{"compound": "Cl6Na4Pb", "space_group": "R-3c, no. 167", "method": "ML-r²SCAN+rVV10", "transverse wave speed cT [km/s]": 1.90}
{"compound": "As2PSe12Tl9", "space_group": "Pnma, no. 62", "method": "ML-r²SCAN+rVV10 shifted to the HSE06 gap", "direct absorption coefficient at 589 nm [per μm]": 4.0}
{"compound": "Ba2CaGa6O12", "space_group": "R-3c, no. 167", "method": "ML-r2SCAN meta-GGA", "phonon free energy Fph(200 K) [meV/atom]": 50.0}
{"compound": "Ba2CuNNi", "space_group": "P4/mmm, no. 123", "method": "ML-r2SCAN meta-GGA", "550 nm reflectance [%]": 43.4}
{"compound": "AsK3P2", "space_group": "P-62m, no. 189", "method": "ML-r²SCAN+rVV10 shifted to the HSE06 gap", "no(589 nm)": 2.49}
{"compound": "LaMg3Sb3", "space_group": "P63/mmc", "method": "ML-r²SCAN+rVV10", "volume [Å3/atom]": 30.8}
{"compound": "AuHfPdRh", "space_group": "Pmmm, no. 47", "method": "ML-r2SCAN meta-GGA", "633 nm reflectance [%]": 58.6}
{"compound": "Ba4Np3S4Sn3", "space_group": "P4/mmm, no. 123", "method": "ML-r2SCAN meta-GGA", "cohesive energy with SOC [eV per atom]": 4.54}
{"compound": "Bi5Nb2Sc4", "space_group": "P2/m, no. 10", "method": "ML-r2SCAN meta-GGA", "interband ε2 at 0.5 eV": 45.1}
{"compound": "Cu5Li5Nd12Zn2", "space_group": "R3m, no. 160", "method": "ML-r2SCAN meta-GGA", "density of states at the Fermi energy [per eV per atom]": 0.82}
{"compound": "CoGaPd3", "space_group": "C2/c, no. 15", "method": "ML-r2SCAN meta-GGA", "largest on-site spin moment (sphere-integrated) [μB]": 2.13}
{"compound": "ClNdO2Sr2", "space_group": "R-3m, no. 166", "system": "Sr vacancy (V_Sr), growth conditions giving the lowest defect formation energy", "method": "ML-r²SCAN with HSE06 band edges", "remark": "further charges may be stable", "energy of formation for net charge 0 with the electron chemical potential at the VBM [eV]": 1.54}